compound, symmetry, functional, predicted band gap [eV]
Sr2PdGe3, Fmmm, ML-r²SCAN, 0.00
Ca5PtAu4, P-3, ML-r²SCAN, 0.00
Ru10Mn17, F-43m, ML-GGA-PBEsol, 0.00
ZrHTeCl, R3m, ML-r2SCAN+rVV10, 1.64